Mg2GaSbTe2(11-20) surface (#186) | ML-r2SCAN+rVV10 | ionization potential: 5.29 eV
PdTe2–single-layer GaSe interface | ML-r2SCAN+rVV10 with HSE06 band edges (remark: this method failed a lab check) | n-type barrier height: 1.32 eV
La3Al2In2Pd2Pt2 (P-62m) | ML-r2SCAN meta-GGA | predicted bandgap: 0.00 eV
Y6MoO12(21-31) surface (#148) | ML-r2SCAN meta-GGA | surface energy: 0.98 J m⁻²
PrAgTa2O7 (I-4m2), (001) surface | ML-r2SCAN meta-GGA (remark: 4f levels left out) | ionization potential: 5.99 eV
Sr5Mg5Cl8F12(010) surface (#9), from the bulk band edges | ML-HSE06 hybrid DFT | ionization potential: 8.39 eV
Sr2Y3Al6Zn10 (#1), interchange of one Zn atom and one Sr atom, charge: 0 | ML-r2SCAN meta-GGA | defect formation energy E_form of a closely spaced antisite pair: 2.15 eV
Mg3VO4 (#139) | ML-r2SCAN+U | formation energy: -2.81 eV atom⁻¹
KLuW2O8 (P-3m1) | ML-r2SCAN meta-GGA | formation energy: -2.72 eV atom⁻¹
ThNbV2C2 (C2/m) | ML-r2SCAN meta-GGA | formation energy: -0.45 eV atom⁻¹
SrCuP2O7 (#14) | ML-r2SCAN meta-GGA | formation energy: -2.47 eV atom⁻¹
CdTe/HgZnTe (68.75% Hg) heterojunction, pseudomorphic on MgTe(001) | ML-HSE06 with spin–orbit coupling (remark: this method failed a lab check) | valence band lineup (CdTe measured from Hg0.6875Zn0.3125Te): -0.33 eV